{"formula": "amorphous Fe-P-Nb alloy (20 at.% P and 8 at.% Nb, balance Fe)", "xc": "ML-r2SCAN", "remark": "a learned potential made the glass; the modulus is about 15% above a fully relaxed glass's", "Young's modulus [GPa]": 149}
{"formula": "interface of AlxGa1−xSb (x = 0.125) with Ge1−xSnx (x = 0.125), (001) orientation, at the in-plane lattice constant of Si", "xc": "ML-HSE06 + spin-orbit coupling", "remark": "this method failed a lab check", "hole barrier from the first layer into the second [eV]": 0.18}